# Predictions of a model fitted to DFT for real and hypothetical materials (not simulated directly)

Formula & Space group & Functional & Remark & Result \\
\hline
Gd3GaRu & No. 221 & ML-r2SCAN & - & compression modulus 70 GPa \\
LaLuO3/PbHf0.75Sn0.25O3 on Ba0.5Sr0.5TiO3(001) & - & an ML model of a dielectric-dependent hybrid + SOC & this method failed a lab check & hole barrier from LaLuO3 into PbHf0.75Sn0.25O3 -0.11 eV \\